Please note that all values here are machine-learned estimates of the indicated method's results, not actual calculations or measurements. Some random noise has been added.

Going by estimated r2SCAN, the separation energy per unit area (after relaxation, impurity kept on the side that minimizes the energy) for Sn(100) on PdCoO2(01-12) (delafossite structure) with B at 0.58 monolayer coverage trapped beneath the film (remark: not checked against measurements) should be 0.66 J/m2.
For reference, the estimated r2SCAN interface segregation energy for the Nb interstitial sitting between the HfGe (FeB type) film and the Si(001) surface (remark: an idealized interface) is about -3.34 eV.
Applied to the Ir(111)/V-ended VB2(0001) (aluminium diboride structure) interface after the addition of a sheet density of 5.6e14 H atoms per cm² (remark: not checked against measurements), estimated r2SCAN gives the relaxed separation energy per unit area as 4.1 J/m².
The estimated HSE06 functional places the pair binding energy (neutral charge states, negative if unbound) for one Se atom in place of a host O atom immediately neighbouring an extra B atom between lattice sites in rutile TiO2 at -0.3 eV.
As for NiSi2 on Si(110) with Mg substituting for Si at the interface (remark: an idealized interface), the segregation energy per atom (most stable interface position minus a position inside the semiconductor) with estimated r2SCAN comes out at -3.3 eV.
The estimated r2SCAN+rVV10 separation energy per unit area (after relaxation, impurity kept on the side that minimizes the energy) for the Al(111)/B-ended TaB2(0001) (aluminium diboride structure) stack with F at a coverage of 0.11 ML between the layers (remark: this method has passed no lab check, and failed one on pairs that react) is 1.94 J/m².
The estimated r2SCAN+rVV10 prediction for the relaxed separation work (lower of the values for leaving the impurity on the film or on the substrate) of a film of Nb(110) on Ta-ended CuAl2-type Ta2B(001) with S at a coverage of 2/3 ML at the interface (remark: this method has passed no lab check, and failed one on pairs that react) is 3.00 J/m2.
For the segregation energy per dopant atom of the Ag_i defect at the interface between amorphous Lu0.8Ti0.2O1.6 and Si(001) (remark: an idealized interface; a learned potential made the glass), estimated r2SCAN yields -1.12 eV.
For reference, the estimated HSE06 neutral-pair binding energy (positive when the pair is more stable than its separate neutral parts) for the nearest-neighbour configuration of one vanadium atom adsorbed on the sheet and an added O atom on top of the layer in monolayer WSe2 is 3.3 eV.
Within the estimated HSE06 approximation, the binding energy (energy released when two neutral defects form a neutral pair) for the 1NN complex of a single Zn interstitial with an extra Mo atom between lattice sites in zircon, ZrSiO4 takes the value 0.41 eV.
Estimated r2SCAN | the HfN/Si(110) heterointerface hosting the Ge_Si substitutional defect (remark: an idealized interface) | best-site segregation energy (interface minus semiconductor interior) | about 0.0 eV
The entry for the Si-on-Ge substitution and the Fe_i defect on neighbouring sites in germanium records the estimated HSE06 neutral-pair binding energy as 0.3 eV.
The estimated r2SCAN functional places the impurity-modified work of separation for Ti(0001) on rutile-type ZnF2(100) with a sheet density of 1.1e15 S atoms per cm² where the two meet (remark: not checked against measurements) at 0.5 J/m2.
The entry for Pb(111) on Si-ended RuSi(111) (caesium chloride structure) with S at 5.9 atoms per nm² where the two meet (remark: not checked against measurements) records the estimated r2SCAN work of separation (relaxed separated slabs minus the joined interface, per unit area, with the impurity on its preferred side) as about 0.44 J/m².
